Machine-learning estimates, not calculations

Crystal	Symmetry	System	Functional	Remark	Result
zinc-blende ZnS	F-43m	Se on S's site next to a vacancy of Zn	ML-estimated HSE06	shallow levels aren't counted	trap depth Ec − Et (+2/+1) 3.25 eV
alpha-quartz GeO2	P3121	Be on Ge's site next to N on O's site	ML-HSE06	shallow levels aren't counted	trap depth Ec − Et (+1/0) 3.15 eV
w-AlN	-	pair made of Al-site Mn and Al-site Zn	estimated HSE06	shallow levels aren't counted	trap depth Ec − Et (0/−1) 3.75 eV
diamond cubic Si	Fd-3m	pair made of an interstitial F atom and an interstitial Ni atom	ML-estimated HSE06	shallow levels aren't counted	trap depth Ec − Et (+1/−1) 0.41 eV
sapphire (Al2O3)	-	pair made of an interstitial Cr atom and an interstitial Cu atom	ML-HSE06	shallow levels aren't counted	trap depth Ec − Et (+4/+3) 6.08 eV
rutile SnO2	P42/mnm	Ga on Sn's site next to Mn on Sn's site	surrogate HSE06	shallow levels aren't counted	trap depth Ec − Et (+2/+1) 2.49 eV
HfO2	Pca21	As on Hf's site next to Ta on Hf's site	surrogate HSE06	shallow levels aren't counted	trap depth Ec − Et (+2/0) 2.83 eV
zinc-blende InP	F-43m	Ta on In's site next to a vacancy of P	ML-estimated HSE06	shallow levels aren't counted	trap depth Ec − Et (+2/+1) 1.02 eV
c-BN	-	pair made of N-site F and N-site Se	surrogate HSE06	shallow levels aren't counted	trap depth Ec − Et (+1/0) 1.04 eV
A-type La2O3	-	pair made of an interstitial Na atom and an interstitial Ni atom	ML-HSE06	shallow levels aren't counted	trap depth Ec − Et (+1/0) 0.48 eV
monoclinic ZrO2	P2_1/c	pair made of O-site C and Zr-site C	surrogate HSE06	shallow levels aren't counted	trap depth Ec − Et (+4/+2) 2.49 eV
cubic Y2O3	Ia-3	pair made of Y-site Cu and an interstitial Li atom	surrogate HSE06	shallow levels aren't counted	trap depth Ec − Et (+1/0) 4.53 eV
ZrHfO4	Pc	pair made of Zr-site P and Hf-site Ta, compositionally ordered alloy	surrogate HSE06	shallow levels aren't counted	trap depth Ec − Et (0/−1) 0.86 eV
diamond (C)	-	pair made of a Si substitutional and an interstitial Ni atom	ML-estimated HSE06	shallow levels aren't counted	trap depth Ec − Et (0/−1) 0.94 eV
periclase (MgO)	-	pair made of O-site P and an interstitial Co atom	surrogate HSE06	shallow levels aren't counted	trap depth Ec − Et (−1/−2) 0.2 eV
ZnGaInO4	P2/m	pair made of O-site S and an interstitial F atom, compositionally ordered alloy	surrogate HSE06	shallow levels aren't counted	trap depth Ec − Et (+4/+3) 2.88 eV
β-SiC	-	pair made of C-site O and C-site Sn	ML-estimated HSE06	shallow levels aren't counted	trap depth Ec − Et (+2/+1) 0.59 eV
low quartz (SiO2)	-	pair made of an interstitial Cu atom and interstitial O	ML-HSE06	shallow levels aren't counted	trap depth Ec − Et (0/−1) 3.84 eV
β-Si3N4	-	pair made of Si-site Ti and Si-site Zr	ML-HSE06	shallow levels aren't counted	trap depth Ec − Et (−1/−2) 1.08 eV
zircon-type HfSiO4	-	pair made of Si-site In and Si-site Mg	ML-HSE06	shallow levels aren't counted	trap depth Ec − Et (−1/−2) 5.22 eV
zinc blende GaAs	-	pair made of Ga-site P and Ga-site Zr	ML-estimated HSE06	shallow levels aren't counted	trap depth Ec − Et (+3/+1) 0.9 eV
wurtzite GaN	P6_3mc	pair made of N-site P and Ga-site Y	ML-HSE06	shallow levels aren't counted	trap depth Ec − Et (+4/+1) 3.07 eV
zinc blende CdTe	F-43m	pair made of Cd-site Li and an interstitial Co atom	ML-predicted HSE06	shallow levels aren't counted	trap depth Ec − Et (+1/0) 0.96 eV
ceria (CeO2)	Fm-3m	Ta on Ce's site next to interstitial Fe	ML-HSE06	shallow levels aren't counted	trap depth Ec − Et (+2/+1) 0.79 eV